# Approximate values from a learned model for materials that may not exist (not calculations)

At the ML-r2SCAN level, melt-quenched amorphous Co52Ni31B17 (at.%) (remark: a learned potential made the glass) shows a formation energy of 0.04 eV/atom.
At the ML-r2SCAN level, Ir3Ta on amorphous SiO2 (remark: a learned potential made the glass) shows a unrelaxed work of separation of 1.03 J/m².
According to ML-r²SCAN+rVV10 with HSE06 band edges, CuPd(110) on CaZrO3(001) (orthorhombic perovskite structure) has an electron barrier of 2.34 eV.
According to ML-r2SCAN, a solid solution of iodine in copper at a temperature of 850 K has a free energy of segregation to grain boundaries of -1.26 eV.
According to ML-r²SCAN with HSE06 band edges, Ta5B6 on H-terminated diamond(111) (remark: this method failed a lab check) has an electron barrier of 4.80 eV.
At the ML-HSE06+SOC level, the interface of Hg0.125Mg0.875Se0.0625Te0.9375 with Cd0.5625Mg0.4375Te, strained to CdTe (001) (remark: this method failed a lab check) shows a hole barrier from the first layer into the second of -0.20 eV.
According to ML-r²SCAN+rVV10, WSe2(0001) on top of orthorhombic CaSnO3(010) (remark: this method failed a lab check) has a work of separation of 0.50 J/m².
At the ML-r2SCAN level, KBiTi2O6 [C2/c, no. 15] shows an electron effective mass of 3.0 m_e.
At the ML-HSE06+SOC level, the interface of In0.125Al0.6875Ga0.1875As0.875P0.125 with In0.4375Ga0.5625As0.9375P0.0625, strained to In0.1875Al0.1875Ga0.625As (110) (remark: this method failed a lab check) shows a hole barrier from the first layer into the second of -0.49 eV.
At the ML-r²SCAN+U level, the (11-20) surface of YAgCr2O8 [R3] (from the bulk band edges) shows an ionization potential of 7.58 eV.
At the ML-r2SCAN level, Be2GeS4 [Pnma, no. 62] shows a formation energy of -0.83 eV/atom.
At the ML-OFR2 level, Au5Pt3 [Cmmm, no. 65] shows a formation energy of 0.01 eV/atom.
At the ML-r2SCAN level, Ta4Co3Cu2C3S10 [Imm2] shows a formation energy of -0.67 eV/atom.
At the ML-r²SCAN+rVV10 with HSE06 band edges level, Y2Si2O7(110) covered by Cu3Au(111) shows an electron barrier of 2.74 eV.
At the ML-r²SCAN+rVV10 level, C2H6Br2SSe [P21/c] shows a predicted band gap of 2.46 eV.
At the ML-r2SCAN level, a film of crystalline Pt3Hf on a-HfO2 (remark: a learned potential made the glass) shows a unrelaxed work of separation of 3.10 J/m².